Estimates for ideal, clean interfaces

Fm-3m Cs2PbCl6(110) on Ibam Ba2ZnBi2(010) was studied in ML-predicted r2SCAN+rVV10, where its work of separation equals 1 J m⁻².
Within ML-predicted r2SCAN+rVV10, the CaAg (001)/Ta2C (01-11) interface is found to have a work of separation of 2.2 J m⁻².
P21/c Pd7Se2(001) on Pm-3n Mo3Ge(100) was studied in ML-predicted r2SCAN+rVV10, where its work of separation equals 4 J m⁻².
the YSi (111)–Hf (0001) interface was studied in ML-predicted r2SCAN+rVV10 (remark: this method has passed no lab check, and failed one on pairs that react), where its work of separation equals 2.8 J m⁻².